Estimated by a model fitted to DFT

Fm-3m ScS(100)/P6_3/mmc Zr(10-10) stack by estimated r2SCAN+rVV10 -> interface separation energy 1.92 J m-2
Fd-3m MgCu2(110) on P21/c As2S3(010) by estimated r2SCAN+rVV10 (remark: this method failed a lab check: work of separation) -> interface separation energy 1.41 J m-2
Imm2 Cu2SnTe3(010)/P4mm PbTiO3(100) stack by estimated r2SCAN+rVV10 (remark: this method failed a lab check: work of separation) -> interface separation energy 0.37 J m-2
Pnma PtSi(101)/R-3 SbI3(01-12) stack by estimated r2SCAN+rVV10 (remark: this method failed a lab check: work of separation) -> interface separation energy 1.01 J m-2
I4/mcm CuAl2(110)/Pm-3m TiRu(111) stack by estimated r2SCAN+rVV10 -> interface separation energy 4.63 J m-2
I-42d CuInTe2(110)/F-43m GaN(110) stack by estimated r2SCAN+rVV10 -> interface separation energy 1.06 J m-2
Pmmn Cu3Al(100)/Ccce AuSn4(001) stack by estimated r2SCAN+rVV10 -> interface separation energy 1.62 J m-2
F-43m ErNiSb(110)/Pbcn CaNb2O6(010) stack by estimated r2SCAN+rVV10 -> interface separation energy 1.15 J m-2
P4_2/mnm RuO2(110)/Pnma Cr3C2(001) stack by estimated r2SCAN+rVV10 -> interface separation energy 3.84 J m-2
R-3m PtCoO2(0001)/P4/mmm MnPt(001) stack by estimated r2SCAN+rVV10 -> interface separation energy 5.78 J m-2
Ni(001)/NbSi2(0001) (C40 type) interface by estimated r2SCAN+rVV10 (remark: this method has passed no lab check, and failed one on pairs that react) -> work of interfacial separation per unit area 5.04 J m-2
P6_3/m Ti3Se4(10-10)/Fm-3m Rh(100) stack by estimated r2SCAN+rVV10 -> interface separation energy 2.49 J m-2
Hf(0001)/Al-terminated Ta2AlC(0001) (211 MAX type) interface by estimated r2SCAN+rVV10 (remark: this method has passed no lab check, and failed one on pairs that react) -> work of interfacial separation per unit area 3.78 J m-2
Pm-3n Mo3Ga(100) on P-31m CdAs2O6(10-10) by estimated r2SCAN+rVV10 (remark: this method failed a lab check: work of separation) -> interface separation energy 3.61 J m-2
P6_3/mcm Sc5Si3(0001)/P6_3/mcm Zr5Si3(0001) stack by estimated r2SCAN+rVV10 -> interface separation energy 3.75 J m-2
P6_3/mmc Be(0001)/Cmcm LaRh(001) stack by estimated r2SCAN+rVV10 -> interface separation energy 2.59 J m-2
Fm-3m Ni(100)/F-43m AlSb(110) stack by estimated r2SCAN+rVV10 (remark: this method failed a lab check: work of separation) -> interface separation energy 2.57 J m-2
Fm-3m Cs2PtCl6(110)/Cc Cu2SiS3(010) stack by estimated r2SCAN+rVV10 -> interface separation energy 0.35 J m-2
I4/mcm Ni2B(101)/Fm-3m YP(100) stack by estimated r2SCAN+rVV10 -> interface separation energy 2.55 J m-2
P6422 TaSi2(0001) on P63/mmc BaAgSb(0001) by estimated r2SCAN+rVV10 (remark: this method failed a lab check: work of separation) -> interface separation energy 0.73 J m-2
Pm-3n Mo3Si(110)/P4_2/mnm SnO2(110) stack by estimated r2SCAN+rVV10 (remark: this method failed a lab check: work of separation) -> interface separation energy 2.71 J m-2
Fm-3m Yb(111)/Pm-3n V3Si(100) stack by estimated r2SCAN+rVV10 -> interface separation energy 2.43 J m-2
Pm-3m LaPd3(110)/Pm-3m TiRu(110) stack by estimated r2SCAN+rVV10 -> interface separation energy 4.04 J m-2
Im-3m Mo(100)/I4/mcm CoSn2(101) stack by estimated r2SCAN+rVV10 -> interface separation energy 3.53 J m-2